Crystal; Space group; Theory; Result
Mg4Sc3Al4FeO16; C2/c; ML-DFT-HSE06; electronic polarisability 29.8 Å³ per formula unit
BaCaPb6; P4/mmm; ML-DFT-r2SCAN; resistivity times mean free path 17.5 ×10⁻¹⁶ Ω m²